Approximate values: calculated results with some random noise added.

For the V_Zn-Ga_Zn complex in ZnGaInO4 (P2/m, an ordered alloy), the ΔE relative to the closest pair (lowest found, q = -1, d = 4.68 Å) expected from approximate DFT-r2SCAN is about 0.1 eV.
With approximate DFT-r2SCAN, the ΔE relative to the closest pair (lowest found, q = 0, d = 4.37 Å) for Ca on Al's site next to S on N's site in wurtzite AlN (P63mc) is about 0.2 eV.
Q: What is the approximate DFT-r2SCAN ΔE relative to the closest pair (lowest found, q = -2, d = 3.56 Å) for the N_O-Mg_Al complex in α-Al2O3 (R-3c) (remark: Mg_Al–N_O(-2) is lower with its parts further apart)? A: -0.5 eV.
As for F on O's site next to Nb on Hf's site in monoclinic HfO2 (P21/c), the ΔE relative to the closest pair (lowest found, q = +2, d = 3.73 Å) with approximate DFT-r2SCAN comes out at -0.3 eV.
